A fitted model's guesses for real and hypothetical materials (not first-principles results).

With ML-r²SCAN with HSE06 band edges, we obtain for Pd5In3 on GaN(10-10) (remark: this method failed a lab check) a φBn of 1.44 eV.
With ML-r²SCAN+rVV10, we obtain for amorphous Sn53Zn21Ga13In13 oxide (remark: a learned potential made the glass) a ΔEf of -1.76 eV per atom.
With ML-r²SCAN+rVV10, we obtain for a (1 0 0)-oriented Al5CuGeAs4S4 surface in P1 an ionization potential (IP) of 5.44 eV.
With ML-r²SCAN+rVV10, we obtain for amorphous zirconium aluminum oxynitride (Zr0.74Al0.26O1.36N0.34) (remark: a learned potential made the glass) a ΔEf of -3.12 eV per atom.
With ML-r²SCAN, we obtain for a neutral missing oxygen atom in Al2Zr2O7 in Fd-3m (at the O-rich extreme) a defect formation energy of 5.54 eV.
With ML-r²SCAN+rVV10, we obtain for a (0 0 1)-oriented Zr6Rh5 surface in Immm a vacuum work function of 3.81 eV.
Calculations on lithium at an interstitial site in BAs in F-43m with ML-r²SCAN with HSE06 band edges (remark: further charges may be stable) yield a (0/+) thermodynamic transition level above the valence band edge of 1.84 eV.
With ML-r²SCAN, we obtain for SrCaCr2O8 in R-3 an effective mass (holes) of 5.1 mₑ.
Calculations on TaO(PO4) in Pnma with ML-r²SCAN yield an effective mass (holes) of 2.36 mₑ.
With ML-r²SCAN, we obtain for Li3Al2Cd6In5Te2Se14 in P3 an electronic part of the relative permittivity at the r²SCAN level of 6.44.
With ML-r²SCAN with HSE06's shift, we obtain for amorphous La0.38Si0.32Nb0.19Bi0.11Ox (remark: a learned potential made the glass; this method failed a lab check) an estimated optical gap E_opt from Tauc extrapolation of 4.45 eV.
With ML-r²SCAN with HSE06 band edges, we obtain for a film of AuPb2 on SiGe(110) (remark: this method failed a lab check) a φBn of 0.84 eV.
With ML-r²SCAN, quasi-harmonic to first order, we obtain for SrYSe2 in C2/m a mean linear thermal expansion coefficient at 300 K from r2SCAN of 13.3 10⁻⁶/K.
With ML-HSEsol, we obtain for CdIn16Ge7Se32 in I-4 an estimated energy gap of 1.09 eV.
Calculations on the interface of MgSe0.4375S0.5625 with Zn0.875Cd0.125S0.0625Se0.9375, coherently strained to (110)-oriented GaAs with ML-HSE06+SOC (remark: this method failed a lab check) yield a barrier height for holes going from MgS0.5625Se0.4375 to Zn0.875Cd0.125S0.0625Se0.9375 of -1.09 eV.
With an ML model of a dielectric-dependent hybrid+SOC, we obtain for the interface of BaSnO3 with Y0.5La0.5LuO3, coherently strained to (001)-oriented KNbO3 (remark: this method failed a lab check) a barrier height for holes going from BaSnO3 to La0.5Y0.5LuO3 of -1.22 eV.